ML estimates for possibly hypothetical materials (not simulated directly).

At the ML-DFT (r2SCAN) level, tetragonal B₂Co (space group I4/mcm) shows an energetic preference for ferromagnetism over the lowest-lying alternative ordering of -3 meV per magnetic atom.
At the ML-r2SCAN+U level, triclinic PaMn₂Bi₂ClO₁₂ (space group P1̄) (at 300 K) shows a constant-volume heat capacity of 2.36 MJ/(m³ K).
According to ML-DFT (r2SCAN), HfMoN (space group P4/nmm) has an ε″(633 nm) of 12.0.
According to ML-r2SCAN, against HSE06's band edges, Ag on Zn's site in Zn3TeS2 (space group Cc) has an energy separation between the deepest defect level and the nearest band edge of 0.65 eV.